Surrogate-model predictions

crystal; functional; remark; interfacial work of separation [J m-2]
R-3m Ti5Al2C3(0001) on P4/nmm LaOF(101); ML-predicted r²SCAN+rVV10; this method failed a lab check: work of separation; 1.58
R-3m PdCoO2 (01-12)/P6/mmm VB2 (10-11) stack; ML-predicted r²SCAN+rVV10; -; 2.31